Estimates, from a fitted model

Columns: ML-estimated band gap [eV]; ML-estimated enthalpy of formation from the elements [eV/atom]; ML-estimated static dielectric constant ε_s
AgHg2N0.9Li0.1O5: 2.59, -0.39, 12.6
BH2NF2: 8.32, -1.7, 3.68
As2PtSe6: 0.99, -0.23, 21.4
Cu3Bi0.4Sb0.6O4: 1.27, -1.0, 14.7
ordered Zn0.25Cd0.25Hg0.5Se: 0.74, -0.49, 15.5
Sm6WC2S13Br6: 2.11, -1.5, 13.3
niobium oxide arsenate: 3.82, -2.1, 12.6
Mg0.59Ag0.41Cl: 4.23, -1.6, 8.6
LiCaP: 2.27, -1.2, 15.2
HgGa2Cu2S5: 1.61, -0.61, 12.2
K3Nb3(FeO6)2: 2.28, -2.5, 16.3
CuGaS0.3Se1.7: 1.75, -0.60, 10.6
Rb0.12K1.88AgP: 1.46, -0.40, 12.0
Mn1.95Ga2Co0.05O5: 3.47, -2.2, 12.6
Cd0.71Ca0.29O: 2.99, -1.9, 16.2
Rb2ZrTe3: 1.20, -1.2, 13.5
LaCuTeSe: 1.09, -1.3, 19.7
CsSr2BCl2O3: 6.35, -2.9, 6.5
Ca2Mg7P6: 2.05, -1.0, 14.2
BiSCl0.55I0.45: 1.68, -0.56, 44.0
CsBiOS: 1.97, -1.2, 21.6
ZnPt2(VO4)2: 1.61, -1.7, 10.1
AgAs0.02Bi0.98S2: 0.97, -0.25, 72
Cs4Ag9(SbO3)4: 2.52, -1.0, 10.0